README: all listed values are machine-learned estimates of what the stated method would give and should not be cited as calculations or measurements. Some random noise has been added.

Density functional theory with ML-predicted HSE06 puts the trap binding energy (last interstitial only, all species neutral, positive if trapped) for one Cr atom in an interstitial position held at a monovacancy with two Sn substituted in its first shell in Ge at about 2.1 eV.
With exchange and correlation described by ML-predicted HSE06, the neutral-pair binding energy for a substitutional Mo atom with a vacancy as its nearest neighbour in Ge (Fd-3m) is 1.7 eV.
The short answer is that the ML-predicted r2SCAN interface segregation energy (referenced to the dopant inside the semiconductor, negative if the best interface site attracts it) for one Al atom in place of a host Ge atom at the interface between Eu and Ge(001) (remark: an idealized interface) is -0.51 eV.
Question: For an interstitial vanadium atom and a single H atom replacing Si side by side in SiGe (F-43m) (remark: all defects neutral), what is the binding energy in ML-predicted HSE06? Answer: 2.42 eV.
Note on Ru(0001) on MoN(10-10) (δ-MoN structure) with 0.73 ML of Mg between them (remark: this method has passed no lab check, and failed one on pairs that react): relaxed interfacial work of separation with ML-predicted r2SCAN+rVV10 is 3.0 J/m2.
Method: ML-predicted r2SCAN+rVV10; property: film-substrate work of separation (including relaxation, with the impurity remaining on the surface where it is more stable); structure: a layer of Al(111) on a substrate of B-ended aluminium diboride-type AlB2(0001) with Cl impurities at 8.6e14 cm⁻² sandwiched between them (remark: this method has passed no lab check, and failed one on pairs that react); value: about 0.89 J/m².
The relaxed separation energy per unit area that ML-predicted r2SCAN assigns to the interface between Pb(111) and β-YF3-type YF3(111) containing F at an areal density of 2.5 nm^-2 (remark: not checked against measurements) is 0.5 J/m².
Our ML-predicted HSE06 estimate of the pair stabilization energy (energy saved by combining two neutral defects into a neutral complex) for a pair of adjacent defects in Si (Fd-3m) comprising an interstitial N atom and the Mo_i defect is 1.8 eV.
Note that the ML-predicted r2SCAN relaxed work of separation (impurity left on the energetically preferred surface) for the RuAl(110)/TiC(001) (rock salt structure) junction incorporating 6.7 atoms of H per square nanometre (remark: not checked against measurements) is 1.9 J/m2.
